Estimates for ideal, clean interfaces

| Crystal | Method | Remark | Work of separation [J/m²] |
|---|---|---|---|
| Ti2N (111) [P4_2/mnm] grown on MgF2 (100) [P4_2/mnm] | surrogate r2SCAN+rVV10 | this method failed a lab check: work of separation | 0.9 |
| cubic perovskite-type KMgF3 (110)/V (110) interface | surrogate r2SCAN+rVV10 | this method failed a lab check: a work of adhesion's change between two substrates | 0.8 |
| Co2MnSi (111) [Fm-3m] grown on MgO2H2 (0001) [P-3m1] | surrogate r2SCAN+rVV10 | this method failed a lab check: work of separation | 0.7 |
| LaPb3 (111) [Pm-3m] grown on BaZnOS (110) [Cmcm] | surrogate r2SCAN+rVV10 | this method failed a lab check: work of separation | 1.1 |